Estimated by a model fitted to DFT

- ordered Hf0.5Zr0.5O2 [Pc, no. 7], Mn_{Hf}–C_{i} center, atomically ordered alloy: surrogate HSE06 (remark: shallow levels aren't counted) E(+2/−1) - E_VBM 3.46 eV
- cubic yttrium oxide, Sr_{Y}–Cl_{i} center: surrogate HSE06 (remark: shallow levels aren't counted) E(+1/0) - E_VBM 0.71 eV
- zinc-blende gallium phosphide [F-43m, no. 216], W_{Ga}–Va_{Ga} center: ML-estimated HSE06 (remark: shallow levels aren't counted) E(0/−1) - E_VBM 0.55 eV
- 4H-silicon carbide, In_{C}–Va_{C} center: ML-estimated HSE06 (remark: shallow levels aren't counted) E(+3/+2) - E_VBM 0.23 eV
- hexagonal lanthanum oxide [P-3m1, no. 164], As_{O}–N_{O} center: ML-estimated HSE06 (remark: shallow levels aren't counted) E(+4/+2) - E_VBM 2.15 eV
- theta-alumina, F_{O}–Cl_{i} center: ML-predicted HSE06 (remark: shallow levels aren't counted) E(+1/0) - E_VBM 2.82 eV
- hexagonal boron nitride, Na_{B}–H_{i} center: estimated HSE06 (remark: shallow levels aren't counted) E(+1/0) - E_VBM 0.63 eV
- monoclinic hafnium oxide [P2_1/c, no. 14], Al_{Hf}–Sr_{Hf} center: ML-HSE06 (remark: shallow levels aren't counted) E(−1/−3) - E_VBM 1.98 eV
- zinc-blende GaAs [F-43m], Cl on As's site next to Nb on Ga's site: surrogate HSE06 (remark: shallow levels aren't counted) E(+2/+1) - E_VBM 0.91 eV
- zinc-blende ZnSe [F-43m], S on Se's site next to Ta on Zn's site: ML-estimated HSE06 (remark: shallow levels aren't counted) E(+1/0) - E_VBM 2.18 eV
- zinc-blende Si0.5Ge0.5, As_{Ge}–I_{Si} center, atomically ordered alloy: ML-HSE06 (remark: shallow levels aren't counted) E(+1/0) - E_VBM 0.65 eV
- wurtzite aluminum nitride [P6_3mc, no. 186], Hf_{Al}–W_{Al} center: ML-HSE06 (remark: shallow levels aren't counted) E(+1/0) - E_VBM 4.09 eV